Surrogate-model predictions (not first-principles results).

With ML-r²SCAN+rVV10, we obtain for (ZrO2)0.659(Ga2O3)0.198(HfO2)0.096(MgO)0.048 glass (remark: a learned potential made the glass) a ΔE_form of -3.2 eV per atom.

Calculations on Cr61Ti12H27 glass (2.886 g/cc) with ML-r²SCAN+rVV10 (remark: a learned potential made the glass) yield a ΔE_form of 0.4 eV per atom.

Calculations on non-crystalline Co74Fe15Si11 with ML-r²SCAN (remark: a learned potential made the glass) yield a ΔE_form of 0.0 eV per atom.

With ML-r²SCAN+rVV10, we obtain for amorphous Si81Ba19 oxynitride with 35% N (remark: a learned potential made the glass) a ΔE_form of -2.3 eV per atom.

Calculations on amorphous Si14As4Se82 with ML-r²SCAN+rVV10 (remark: a learned potential made the glass) yield a ΔE_form of -0.1 eV per atom.

Calculations on (SiO2)0.55(SrO)0.3(CaO)0.15 glass with ML-r²SCAN+rVV10 (remark: a learned potential made the glass) yield a ΔE_form of -3.2 eV per atom.

With ML-r²SCAN+rVV10, we obtain for amorphous Al45P31Zr24 oxide (remark: a learned potential made the glass) a ΔE_form of -3.1 eV per atom.

Calculations on (HfO2)0.546(WO3)0.361(La2O3)0.06(Ta2O5)0.033 glass with ML-r²SCAN+rVV10 (remark: a learned potential made the glass) yield a ΔE_form of -3.1 eV per atom.

Calculations on amorphous Sb16Ge10Te58Se16 with ML-r²SCAN+rVV10 (remark: a learned potential made the glass) yield a ΔE_form of 0.0 eV per atom.

Calculations on Si0.8Ta0.2O0.84N0.84 glass with ML-r²SCAN+rVV10 (remark: a learned potential made the glass) yield a ΔE_form of -1.9 eV per atom.

With ML-r²SCAN, we obtain for Fe73Zr18Te9 glass (remark: a learned potential made the glass) a ΔE_form of 0.0 eV per atom.

Calculations on non-crystalline Mo47Ni37Al16 with ML-r²SCAN (remark: a learned potential made the glass) yield a ΔE_form of 0.0 eV per atom.

Calculations on Si0.72Nb0.28O0.678N0.975 glass with ML-r²SCAN+rVV10 (remark: a learned potential made the glass) yield a ΔE_form of -1.8 eV per atom.

Calculations on non-crystalline Fe79Hf6B15 with ML-r²SCAN (remark: a learned potential made the glass) yield a ΔE_form of 0.0 eV per atom.

Calculations on amorphous Y15Te85 with ML-r²SCAN+rVV10 (remark: a learned potential made the glass) yield a ΔE_form of -0.2 eV per atom.

Calculations on (ZrO2)0.92(SiO2)0.08 glass with ML-r²SCAN+rVV10 (remark: a learned potential made the glass) yield a ΔE_form of -3.6 eV per atom.

With ML-r²SCAN+rVV10, we obtain for Fe21As26S53 glass (remark: a learned potential made the glass) a ΔE_form of -0.3 eV per atom.

Calculations on amorphous Si21S45Se34 with ML-r²SCAN+rVV10 (remark: a learned potential made the glass) yield a ΔE_form of -0.3 eV per atom.

With ML-r²SCAN+rVV10, we obtain for amorphous Ta56Mg38Si6 oxide (remark: a learned potential made the glass) a ΔE_form of -3.0 eV per atom.

Calculations on amorphous Sr48P38Se14 with ML-r²SCAN+rVV10 (remark: a learned potential made the glass) yield a ΔE_form of -1.3 eV per atom.

With ML-r²SCAN+rVV10, we obtain for Sb54Te31S15 glass (remark: a learned potential made the glass) a ΔE_form of 0.0 eV per atom.

With ML-r²SCAN+rVV10, we obtain for (SiO2)0.582(Ta2O5)0.099(TiO2)0.176(GeO2)0.143 glass (remark: a learned potential made the glass) a ΔE_form of -2.9 eV per atom.

With ML-r²SCAN+rVV10, we obtain for amorphous Co48Na49Si3 oxide (remark: a learned potential made the glass) a ΔE_form of -1.8 eV per atom.

Calculations on amorphous Hf67Al20Mg13 oxynitride with 29% N with ML-r²SCAN+rVV10 (remark: a learned potential made the glass) yield a ΔE_form of -2.9 eV per atom.